Properties predicted by machine learning for possibly hypothetical materials (not first-principles results).

Compound & Theory & Remark & Result \\
\hline
Ga$_{0.8125}$In$_{0.1875}$Sb/MgTe$_{0.375}$S$_{0.625}$ heterojunction, coherently strained to (001)-oriented InP & ML-HSE06+SOC & this method failed a lab check & band offset CBM(MgS$_{0.625}$Te$_{0.375}$) − CBM(In$_{0.1875}$Ga$_{0.8125}$Sb) 0.41 eV \\
Cd$_{0.5}$Zn$_{0.5}$S/GaP heterojunction, coherently strained to (110)-oriented InP & ML-HSE06+SOC & this method failed a lab check & band offset CBM(GaP) − CBM(Zn$_{0.5}$Cd$_{0.5}$S) 0.08 eV \\
InAs/GaAs heterojunction, coherently strained to (110)-oriented GaAs & ML-HSE06+SOC & this method failed a lab check & band offset CBM(GaAs) − CBM(InAs) 0.55 eV \\
In$_{0.75}$Ga$_{0.25}$As$_{0.8125}$Sb$_{0.1875}$/ZnTe heterojunction, coherently strained to (001)-oriented Zn$_{0.25}$Cd$_{0.75}$Se & ML-HSE06+SOC & this method failed a lab check & band offset CBM(ZnTe) − CBM(In$_{0.75}$Ga$_{0.25}$As$_{0.8125}$Sb$_{0.1875}$) 1.46 eV \\
Al$_{0.0625}$Ga$_{0.9375}$As$_{0.4375}$P$_{0.5625}$/Ga$_{0.875}$In$_{0.125}$P heterojunction, coherently strained to (110)-oriented Ge & ML-HSE06+SOC & this method failed a lab check & band offset CBM(In$_{0.125}$Ga$_{0.875}$P) − CBM(Al$_{0.0625}$Ga$_{0.9375}$As$_{0.4375}$P$_{0.5625}$) -0.02 eV \\
Ga$_{0.1875}$In$_{0.8125}$As/In$_{0.6875}$Al$_{0.3125}$As$_{0.875}$Sb$_{0.125}$ heterojunction, coherently strained to (001)-oriented In$_{0.25}$Al$_{0.75}$Sb & ML-HSE06+SOC & this method failed a lab check & band offset CBM(In$_{0.6875}$Al$_{0.3125}$As$_{0.875}$Sb$_{0.125}$) − CBM(In$_{0.8125}$Ga$_{0.1875}$As) 0.39 eV \\
In$_{0.125}$Ga$_{0.875}$As$_{0.1875}$Sb$_{0.8125}$/Ga$_{0.125}$Al$_{0.875}$Sb heterojunction, coherently strained to (001)-oriented In$_{0.5}$Al$_{0.5}$As$_{0.75}$Sb$_{0.25}$ & ML-HSE06+SOC & this method failed a lab check & band offset CBM(Al$_{0.875}$Ga$_{0.125}$Sb) − CBM(In$_{0.125}$Ga$_{0.875}$As$_{0.1875}$Sb$_{0.8125}$) 0.47 eV \\
Zn0.1875Cd0.8125Se/AlAs0.9375Sb0.0625 on In0.375Al0.625As(001) & ML-HSE06+SOC & this method failed a lab check & band offset CBM(AlAs$_{0.9375}$Sb$_{0.0625}$) − CBM(Zn$_{0.1875}$Cd$_{0.8125}$Se) 0.78 eV \\
Al$_{0.5625}$Ga$_{0.4375}$As$_{0.9375}$P$_{0.0625}$/AlAs heterojunction, coherently strained to (001)-oriented Al$_{0.0625}$Ga$_{0.9375}$As & ML-HSE06+SOC & this method failed a lab check & band offset CBM(AlAs) − CBM(Al$_{0.5625}$Ga$_{0.4375}$As$_{0.9375}$P$_{0.0625}$) -0.22 eV \\
InP/Hg$_{0.1875}$Mg$_{0.8125}$Se$_{0.875}$Te$_{0.125}$ heterojunction, coherently strained to (001)-oriented InP & ML-HSE06+SOC & this method failed a lab check & band offset CBM(Hg$_{0.1875}$Mg$_{0.8125}$Se$_{0.875}$Te$_{0.125}$) − CBM(InP) 0.23 eV \\
In$_{0.5}$Al$_{0.0625}$Ga$_{0.4375}$As/AlSb$_{0.625}$As$_{0.375}$ heterojunction, coherently strained to (001)-oriented InP & ML-HSE06+SOC & this method failed a lab check & band offset CBM(AlAs$_{0.375}$Sb$_{0.625}$) − CBM(In$_{0.5}$Al$_{0.0625}$Ga$_{0.4375}$As) 0.82 eV \\
Al0.5Ga0.5As0.8125Sb0.1875/In0.375Al0.5Ga0.125As on GaAs(110) & ML-HSE06+SOC & this method failed a lab check & band offset CBM(In$_{0.375}$Al$_{0.5}$Ga$_{0.125}$As) − CBM(Al$_{0.5}$Ga$_{0.5}$As$_{0.8125}$Sb$_{0.1875}$) -0.14 eV \\
In$_{0.5625}$Al$_{0.4375}$As$_{0.5625}$P$_{0.4375}$/AlSb heterojunction, coherently strained to (110)-oriented InP & ML-HSE06+SOC & this method failed a lab check & band offset CBM(AlSb) − CBM(In$_{0.5625}$Al$_{0.4375}$As$_{0.5625}$P$_{0.4375}$) 0.21 eV \\
Cd$_{0.5625}$Zn$_{0.4375}$Se/AlAs heterojunction, coherently strained to (110)-oriented AlAs$_{0.625}$Sb$_{0.375}$ & ML-HSE06+SOC & this method failed a lab check & band offset CBM(AlAs) − CBM(Zn$_{0.4375}$Cd$_{0.5625}$Se) 0.69 eV \\
Si$_{0.4375}$Ge$_{0.4375}$Sn$_{0.125}$/In$_{0.0625}$Al$_{0.9375}$As$_{0.9375}$P$_{0.0625}$ heterojunction, coherently strained to (001)-oriented InP & ML-HSE06+SOC & this method failed a lab check & band offset CBM(In$_{0.0625}$Al$_{0.9375}$As$_{0.9375}$P$_{0.0625}$) − CBM(Si$_{0.4375}$Ge$_{0.4375}$Sn$_{0.125}$) 0.31 eV \\
InP/In$_{0.8125}$Al$_{0.1875}$As$_{0.75}$P$_{0.25}$ heterojunction, coherently strained to (001)-oriented ZnTe & ML-HSE06+SOC & this method failed a lab check & band offset CBM(In$_{0.8125}$Al$_{0.1875}$As$_{0.75}$P$_{0.25}$) − CBM(InP) -0.10 eV \\
In$_{0.3125}$Ga$_{0.6875}$As$_{0.25}$Sb$_{0.75}$/Al$_{0.625}$Ga$_{0.375}$As$_{0.375}$Sb$_{0.625}$ heterojunction, coherently strained to (110)-oriented GaSb & ML-HSE06+SOC & this method failed a lab check & band offset CBM(Al$_{0.625}$Ga$_{0.375}$As$_{0.375}$Sb$_{0.625}$) − CBM(In$_{0.3125}$Ga$_{0.6875}$As$_{0.25}$Sb$_{0.75}$) 0.48 eV \\
Al$_{0.4375}$In$_{0.5625}$As/Al$_{0.125}$In$_{0.875}$P heterojunction, coherently strained to (001)-oriented AlP & ML-HSE06+SOC & this method failed a lab check & band offset CBM(In$_{0.875}$Al$_{0.125}$P) − CBM(In$_{0.5625}$Al$_{0.4375}$As) 0.04 eV \\
Cd$_{0.5625}$Zn$_{0.4375}$Se/In$_{0.5}$Al$_{0.5}$As$_{0.0625}$P$_{0.9375}$ heterojunction, coherently strained to (110)-oriented In$_{0.49}$Ga$_{0.51}$As & ML-HSE06+SOC & this method failed a lab check & band offset CBM(In$_{0.5}$Al$_{0.5}$As$_{0.0625}$P$_{0.9375}$) − CBM(Zn$_{0.4375}$Cd$_{0.5625}$Se) 0.54 eV \\
InAs/CdTe$_{0.125}$S$_{0.875}$ heterojunction, coherently strained to (001)-oriented InP & ML-HSE06+SOC & this method failed a lab check & band offset CBM(CdS$_{0.875}$Te$_{0.125}$) − CBM(InAs) 0.28 eV \\
Hg0.25Zn0.75S0.1875Se0.8125/In0.375Ga0.625P on In0.25Al0.75P(001) & ML-HSE06+SOC & this method failed a lab check & band offset CBM(In$_{0.375}$Ga$_{0.625}$P) − CBM(Hg$_{0.25}$Zn$_{0.75}$S$_{0.1875}$Se$_{0.8125}$) 0.64 eV \\
In$_{0.5}$Al$_{0.4375}$Ga$_{0.0625}$P/Ga$_{0.5625}$Al$_{0.4375}$As heterojunction, coherently strained to (001)-oriented GaP & ML-HSE06+SOC & this method failed a lab check & band offset CBM(Al$_{0.4375}$Ga$_{0.5625}$As) − CBM(In$_{0.5}$Al$_{0.4375}$Ga$_{0.0625}$P) 0.23 eV \\
Ga$_{0.625}$In$_{0.375}$As/Al$_{0.5}$Ga$_{0.5}$As$_{0.375}$Sb$_{0.625}$ heterojunction, coherently strained to (001)-oriented AlAs$_{0.625}$P$_{0.375}$ & ML-HSE06+SOC & this method failed a lab check & band offset CBM(Al$_{0.5}$Ga$_{0.5}$As$_{0.375}$Sb$_{0.625}$) − CBM(In$_{0.375}$Ga$_{0.625}$As) 0.39 eV \\
Al$_{0.9375}$In$_{0.0625}$Sb/AlSb heterojunction, coherently strained to (001)-oriented InAs & ML-HSE06+SOC & this method failed a lab check & band offset CBM(AlSb) − CBM(In$_{0.0625}$Al$_{0.9375}$Sb) 0.01 eV \\
AlSb$_{0.125}$As$_{0.875}$/Ga$_{0.0625}$Al$_{0.9375}$P heterojunction, coherently strained to (001)-oriented AlP$_{0.3125}$Sb$_{0.6875}$ & ML-HSE06+SOC & this method failed a lab check & band offset CBM(Al$_{0.9375}$Ga$_{0.0625}$P) − CBM(AlAs$_{0.875}$Sb$_{0.125}$) -0.37 eV \\
Ga$_{0.3125}$Al$_{0.6875}$Sb/Al$_{0.3125}$In$_{0.6875}$As heterojunction, coherently strained to (110)-oriented InP & ML-HSE06+SOC & this method failed a lab check & band offset CBM(In$_{0.6875}$Al$_{0.3125}$As) − CBM(Al$_{0.6875}$Ga$_{0.3125}$Sb) -0.46 eV \\
Cd$_{0.25}$Mg$_{0.75}$Se$_{0.75}$Te$_{0.25}$/Ga$_{0.625}$In$_{0.375}$Sb heterojunction, coherently strained to (001)-oriented GaSb & ML-HSE06+SOC & this method failed a lab check & band offset CBM(In$_{0.375}$Ga$_{0.625}$Sb) − CBM(Cd$_{0.25}$Mg$_{0.75}$Se$_{0.75}$Te$_{0.25}$) -0.27 eV \\
Ga$_{0.8125}$Al$_{0.1875}$P/AlAs$_{0.1875}$P$_{0.625}$Sb$_{0.1875}$ heterojunction, coherently strained to (110)-oriented Ge & ML-HSE06+SOC & this method failed a lab check & band offset CBM(AlAs$_{0.1875}$P$_{0.625}$Sb$_{0.1875}$) − CBM(Al$_{0.1875}$Ga$_{0.8125}$P) -0.19 eV \\
GaSb/Ga$_{0.625}$Al$_{0.375}$Sb heterojunction, coherently strained to (110)-oriented AlAs$_{0.125}$Sb$_{0.875}$ & ML-HSE06+SOC & this method failed a lab check & band offset CBM(Al$_{0.375}$Ga$_{0.625}$Sb) − CBM(GaSb) 0.28 eV \\
In$_{0.75}$Al$_{0.25}$As$_{0.5625}$P$_{0.4375}$/Al$_{0.4375}$Ga$_{0.5625}$P$_{0.5625}$Sb$_{0.4375}$ heterojunction, coherently strained to (001)-oriented In$_{0.75}$Al$_{0.25}$As & ML-HSE06+SOC & this method failed a lab check & band offset CBM(Al$_{0.4375}$Ga$_{0.5625}$P$_{0.5625}$Sb$_{0.4375}$) − CBM(In$_{0.75}$Al$_{0.25}$As$_{0.5625}$P$_{0.4375}$) 0.30 eV \\
Hg$_{0.375}$Zn$_{0.5}$Cd$_{0.125}$Te/Zn$_{0.125}$Cd$_{0.25}$Mg$_{0.625}$Te heterojunction, coherently strained to (110)-oriented Zn$_{0.6875}$Cd$_{0.3125}$Te & ML-HSE06+SOC & this method failed a lab check & band offset CBM(Zn$_{0.125}$Cd$_{0.25}$Mg$_{0.625}$Te) − CBM(Hg$_{0.375}$Zn$_{0.5}$Cd$_{0.125}$Te) 0.89 eV \\
Al0.1875Ga0.8125N/In0.3125Al0.375Ga0.3125N on Al0.9375Ga0.0625N(0001) & ML-HSE06+SOC & this method failed a lab check & band offset CBM(In$_{0.3125}$Al$_{0.375}$Ga$_{0.3125}$N) − CBM(Al$_{0.1875}$Ga$_{0.8125}$N) -0.76 eV \\